Approximate values from a learned model for known or invented materials (not first-principles results)

ML-HSE06 with spin-orbit coupling where it matters, over all directions predicts that As3 Mg4 Rb1 (P4/mmm) has a m$_{e}$* of 0.35 m_0.

ML-r²SCAN+rVV10 gives SrCu8 (P-3m1) a G of 37.0 GPa.